Mg5CaS6 (#12)
functional: ML-r2SCAN meta-GGA
largest gap in the phonon spectrum: 0 1/cm